Estimates, from a fitted model

For each compound: ML-estimated total thermal conductivity [W/(m K)]; ML-estimated formation enthalpy [eV/atom]; ML-estimated Young's modulus [GPa]; ML-estimated average atomic volume [Å³]
Mn0.8924Ni0.0776Fe0.02Mg0.005CO3: 4.5, -1.81, 114, 10.33
Ag$_{3}$SbSe$_{4}$: 0.43, -0.15, 31.0, 26.0
Tl2ZnBr4: 0.40, -0.99, 17.7, 32.7
ZrNi$_{4}$As$_{2}$: 7.2, -0.60, 182, 13.32
Pt$_{0.04}$Ir$_{0.96}$W (No. 51): 42, -0.29, 464, 14.79
YSbSi: 16, -0.81, 117, 23.2
K$_{3}$La$_{2}$Y$_{3}$Sb$_{3}$P$_{10}$: 1.7, -0.95, 69, 25.7
Sc$_{5}$TiIn$_{3}$O$_{14}$: 3.4, -3.14, 207, 11.74